Machine-learning estimates, not calculations

According to ML-hybrid DFT (HSE06), Mg(i) migration in 4H-silicon carbide (P63mc) (neutral charge state) has a migration barrier of 2.04 eV.